Values estimated by a neural network for possibly hypothetical materials:

Task: estimate the ML-DFT-r2SCAN result for Rh6Ga2Sn3Si2 [P-62m].
Answer: lowest plasma frequency 2.95 eV

Q: What does ML-DFT-r2SCAN give for HfAl₄Ag₂Pd₂ [Pmmn]?
A: The lowest plasma frequency is 3.33 eV.

Task: estimate the ML-DFT-r2SCAN result for ZrPdAl [P6̄2c].
Answer: lowest plasma frequency 1.17 eV

Task: estimate the ML-DFT-r2SCAN result for IrPdAs [P4mm].
Answer: lowest plasma frequency 2.84 eV

Task: estimate the ML-DFT-r2SCAN result for Zn₁₄Ni₁₂SbPt₁₃ [P1].
Answer: lowest plasma frequency 3.21 eV

Q: What does ML-DFT-r2SCAN give for BaY2Mg [Fdd2]?
A: The lowest plasma frequency is 1.22 eV.

Task: estimate the ML-r²SCAN+rVV10 result for BaV3Bi4 [Fmmm].
Answer: lowest plasma frequency 0.77 eV

Q: What does ML-DFT-r2SCAN give for Ni8ZnPt2 [C2/m]?
A: The lowest plasma frequency is 4.37 eV.

Q: What does ML-DFT-r2SCAN give for Al₂Zn [I4/mcm]?
A: The lowest plasma frequency is 8.53 eV.

Q: What does ML-DFT-r2SCAN give for Sc4ON5 [I4/mmm]?
A: The lowest plasma frequency is 1.33 eV.

Q: What does ML-DFT-r2SCAN give for Sc3Nb12In3Sn5 [P-62m]?
A: The lowest plasma frequency is 1.70 eV.

Task: estimate the ML-DFT-r2SCAN result for SnNiPt₃ [P2₁/m].
Answer: lowest plasma frequency 3.13 eV

Q: What does ML-DFT-r2SCAN give for Pd2CuZn2 [C2/m]?
A: The lowest plasma frequency is 6.43 eV.

Task: estimate the ML-DFT-r2SCAN result for Zr₄GaSn [P1̄].
Answer: lowest plasma frequency 2.37 eV

Task: estimate the ML-DFT-r2SCAN result for Mg₈RuAg₂ [Immm].
Answer: lowest plasma frequency 3.35 eV

Q: What does ML-DFT-r2SCAN give for TaAlRh6 [P4/mmm]?
A: The lowest plasma frequency is 4.78 eV.

Task: estimate the ML-DFT-r2SCAN result for Sc₃PtRh [Pmmn].
Answer: lowest plasma frequency 2.52 eV

Task: estimate the ML-DFT-r2SCAN result for La₂RuPt₃Pd₄ [Pm].
Answer: lowest plasma frequency 2.24 eV

Q: What does ML-DFT-r2SCAN give for Sr2CuW6Ni [R-3m]?
A: The lowest plasma frequency is 1.62 eV.

Task: estimate the ML-DFT-r2SCAN result for Y₄IrGe [R3̄].
Answer: lowest plasma frequency 1.53 eV

Task: estimate the ML-DFT-r2SCAN result for LaScNb₂Ni₆B₂ [P6/mmm].
Answer: lowest plasma frequency 2.51 eV

Q: What does ML-DFT-r2SCAN give for Pt₇SnSi₂ [I4/mmm]?
A: The lowest plasma frequency is 4.29 eV.

Q: What does ML-DFT-r2SCAN give for SrNi₄Ir₂Rh₂ [R3̄m]?
A: The lowest plasma frequency is 2.24 eV.

Q: What does ML-DFT-r2SCAN give for Ir₆In₅Ga [Cmmm]?
A: The lowest plasma frequency is 4.83 eV.

Q: What does ML-DFT-r2SCAN give for Sc₃Hf₃NiTe₂ [I4/mmm]?
A: The lowest plasma frequency is 1.40 eV.

Q: What does ML-DFT-r2SCAN give for La₃Al₈ [Immm]?
A: The lowest plasma frequency is 2.19 eV.

Task: estimate the ML-DFT-r2SCAN result for LaPd₃ [R3̄m].
Answer: lowest plasma frequency 2.22 eV

Task: estimate the ML-DFT-r2SCAN result for Sr₂Ag₅In₄ [Fmmm].
Answer: lowest plasma frequency 3.53 eV

Q: What does ML-DFT-r2SCAN give for Y3Sn2Pt2RhAu [P4/m]?
A: The lowest plasma frequency is 2.99 eV.

Task: estimate the ML-DFT-r2SCAN result for Ge₅Mn₄P₄ [I4/m].
Answer: lowest plasma frequency 2.16 eV

Task: estimate the ML-DFT-r2SCAN result for Au₆SnBi [P4/mmm].
Answer: lowest plasma frequency 5.17 eV

Task: estimate the ML-DFT-r2SCAN result for LaPt₂Zn₃ [P6/mmm].
Answer: lowest plasma frequency 4.69 eV